Values estimated by a neural network for real and hypothetical materials (not calculations):

According to ML-r2SCAN+U+rVV10, YAlSe2F2 in R3m, no. 160 has an estimated derivative of the smallest direct gap with respect to ln V of -0.17 eV.
According to ML-r2SCAN+rVV10, Os(NH3)4(NO)Cl3 in I4mm has an estimated derivative of the smallest direct gap with respect to ln V of 0.76 eV.
According to ML-r2SCAN, Hf(B2O4)(OH)2 in C2/c, no. 15 has an estimated derivative of the smallest direct gap with respect to ln V of -2.21 eV.
At the ML-r2SCAN level, Sr3Ho2Cu2PtO10 in C2/m, no. 12 (remark: 4f levels left out) shows an estimated derivative of the smallest direct gap with respect to ln V of -0.14 eV.
According to ML-r2SCAN, K16Nb8Cu7AgS32 in Fddd, no. 70 has an estimated derivative of the smallest direct gap with respect to ln V of 0.17 eV.
At the ML-r2SCAN+rVV10 level, C14H6K2N18Tb2 in P-1 (remark: 4f levels left out) shows an estimated derivative of the smallest direct gap with respect to ln V of 0.25 eV.
At the ML-r2SCAN level, ordered Sr2Mo0.75W0.25O3F4 in Cc, no. 9 shows an estimated derivative of the smallest direct gap with respect to ln V of -0.43 eV.
At the ML-r2SCAN+rVV10 level, BaCa2BiSb in P3, no. 143 shows an estimated derivative of the smallest direct gap with respect to ln V of 0.94 eV.
According to ML-r2SCAN, PbSnO3 in Pm-3m has an estimated derivative of the smallest direct gap with respect to ln V of -6.68 eV.
According to ML-r2SCAN+U, Sr4CoNbO8 in Cmmm has an estimated derivative of the smallest direct gap with respect to ln V of -2.01 eV.
At the ML-r2SCAN+rVV10 level, Sn16H8O8Th in C2/c shows an estimated derivative of the smallest direct gap with respect to ln V of 2.85 eV.
According to ML-r2SCAN, ZrCrAg3Au2Se6 in Cc, no. 9 has an estimated derivative of the smallest direct gap with respect to ln V of 0.55 eV.